Rough figures, taken from calculations and perturbed at random

approximate r2SCAN predicts that N in interstitial configuration [+3] in rhombohedral LiTaO3 has a migration barrier (within the (0 0 1) plane) of 1.23 eV.
approximate r2SCAN predicts that interstitially diffusing Cu in the +1 charge state in monoclinic ZrO2 has a hopping barrier for long-range diffusion (within the (1 0 0) plane) of 1.41 eV.